Estimated by a model fitted to DFT

Q: What does ML-predicted r2SCAN+rVV10 give for Au (001) on a ZrN (110) (rock salt structure) substrate (remark: this method has passed no lab check, and failed one on pairs that react)?
A: The work of interfacial separation per unit area is 2.74 J/m2.

Q: What does ML-predicted r2SCAN+rVV10 give for a cubic VN (100)/cubic PdAs$_2$ (100) stack?
A: The interface separation energy is 1.67 J/m2.

Task: estimate the ML-predicted r2SCAN+rVV10 result for a cubic Cu (100)/cubic TbHg (110) stack.
Answer: interface separation energy 2.67 J/m2

Task: estimate the ML-predicted r2SCAN+rVV10 result for a tetragonal Hf$_3$Te$_2$ (001)/orthorhombic Ca$_2$Ge (001) stack (remark: this method failed a lab check: work of separation).
Answer: interface separation energy 0.69 J/m2

Q: What does ML-predicted r2SCAN+rVV10 give for a tetragonal TiGa$_3$ (001)/cubic TiRe (111) stack?
A: The interface separation energy is 4.52 J/m2.

Task: estimate the ML-predicted r2SCAN+rVV10 result for Co (0001) on an YB$_6$ (111) (calcium hexaboride structure) substrate (remark: this method has passed no lab check, and failed one on pairs that react).
Answer: work of interfacial separation per unit area 3.02 J/m2

Q: What does ML-predicted r2SCAN+rVV10 give for a cubic Rb$_2$O (111)/cubic PbF$_2$ (110) stack?
A: The interface separation energy is 0.6 J/m2.

Q: What does ML-predicted r2SCAN+rVV10 give for a tetragonal V$_3$B$_2$ (110)/tetragonal MoB (001) stack?
A: The interface separation energy is 6 J/m2.

Task: estimate the ML-predicted r2SCAN+rVV10 result for a cubic ZnSe (110)/orthorhombic GdScO$_3$ (001) stack.
Answer: interface separation energy 1.31 J/m2

Q: What does ML-predicted r2SCAN+rVV10 give for a cubic V$_3$Sn (100)/tetragonal MnPd (001) stack?
A: The interface separation energy is 3.81 J/m2.

Q: What does ML-predicted r2SCAN+rVV10 give for a tetragonal Mo$_5$Si$_3$ (100)/monoclinic NbSb$_2$ (10$\bar{1}$) stack?
A: The interface separation energy is 2.53 J/m2.

Task: estimate the ML-predicted r2SCAN+rVV10 result for Os (0001) on a Hf-terminated SrHfO$_3$ (010) (orthorhombic perovskite structure) substrate (remark: this method failed a lab check: a work of adhesion's change between two substrates).
Answer: work of interfacial separation per unit area 1.65 J/m2

Q: What does ML-predicted r2SCAN+rVV10 give for a cubic Ag (111)/rhombohedral Fe$_2$O$_3$ (0001) stack (remark: this method failed a lab check: work of separation)?
A: The interface separation energy is 1.47 J/m2.

Q: What does ML-predicted r2SCAN+rVV10 give for a rhombohedral NaBiO$_3$ (0001)/orthorhombic Ca$_3$Ti$_2$O$_7$ (110) stack?
A: The interface separation energy is 0.68 J/m2.

Task: estimate the ML-predicted r2SCAN+rVV10 result for a TiSi$_2$ (111) [Fddd]/orthorhombic InS (100) stack (remark: this method failed a lab check: work of separation).
Answer: interface separation energy 0.6 J/m2

Q: What does ML-predicted r2SCAN+rVV10 give for an orthorhombic TiSi (001)/cubic TiTc (111) stack?
A: The interface separation energy is 4.32 J/m2.

Task: estimate the ML-predicted r2SCAN+rVV10 result for a tetragonal Pt$_2$Si (112)/trigonal TiTe$_2$ (0001) stack.
Answer: interface separation energy 0.92 J/m2

Task: estimate the ML-predicted r2SCAN+rVV10 result for a cubic CdS (100)/cubic KMgF$_3$ (100) stack.
Answer: interface separation energy 0.65 J/m2

Task: estimate the ML-predicted r2SCAN+rVV10 result for a cubic HfB$_{12}$ (110)/cubic Pt (111) stack.
Answer: interface separation energy 5.05 J/m2

Task: estimate the ML-predicted r2SCAN+rVV10 result for Pm-3m ScAl3(100) on C2/m AlNbO4(001) (remark: this method failed a lab check: work of separation).
Answer: interface separation energy 0.88 J/m2

Task: estimate the ML-predicted r2SCAN+rVV10 result for C2/m TaSb2(10-1) on P4/mmm PdHg(101).
Answer: interface separation energy 1.28 J/m2

Q: What does ML-predicted r2SCAN+rVV10 give for a rhombohedral Ni$_3$C (10$\bar{1}$4)/cubic AgI (110) stack (remark: this method failed a lab check: work of separation)?
A: The interface separation energy is 1.74 J/m2.

Q: What does ML-predicted r2SCAN+rVV10 give for an orthorhombic Rb$_2$S$_3$ (010)/monoclinic YTaO$_4$ (001) stack?
A: The interface separation energy is 0.66 J/m2.

Task: estimate the ML-predicted r2SCAN+rVV10 result for a cubic LuIr$_2$ (111)/cubic LaPt$_2$ (111) stack.
Answer: interface separation energy 4.65 J/m2

Q: What does ML-predicted r2SCAN+rVV10 give for Ta(110) on OsB2(210) (ruthenium diboride structure) (remark: this method has passed no lab check, and failed one on pairs that react)?
A: The work of interfacial separation per unit area is 5.02 J/m2.

Q: What does ML-predicted r2SCAN+rVV10 give for a hexagonal Ta$_5$N$_6$ (0001)/cubic ZnTe (100) stack (remark: this method failed a lab check: work of separation)?
A: The interface separation energy is 1.99 J/m2.

Task: estimate the ML-predicted r2SCAN+rVV10 result for a cubic LiCl (100)/tetragonal NdOBr (001) stack.
Answer: interface separation energy 0.18 J/m2

Q: What does ML-predicted r2SCAN+rVV10 give for a monoclinic CoGe (110)/tetragonal FePt (101) stack?
A: The interface separation energy is 3.25 J/m2.

Task: estimate the ML-predicted r2SCAN+rVV10 result for a cubic Pd (110)/trigonal La$_2$O$_2$Se (0001) stack (remark: this method failed a lab check: work of separation).
Answer: interface separation energy 1.51 J/m2

Q: What does ML-predicted r2SCAN+rVV10 give for Ta (110) on an IrO$_2$ (100) (rutile structure) substrate (remark: this method has passed no lab check, and failed one on pairs that react)?
A: The work of interfacial separation per unit area is 5.5 J/m2.

Q: What does ML-predicted r2SCAN+rVV10 give for an orthorhombic TiSi (001)/cubic C (110) stack (remark: this method failed a lab check: work of separation)?
A: The interface separation energy is 3.52 J/m2.

Q: What does ML-predicted r2SCAN+rVV10 give for a hexagonal SrPd$_5$ (10$\bar{1}$0)/hexagonal WC (11$\bar{2}$0) stack?
A: The interface separation energy is 3.96 J/m2.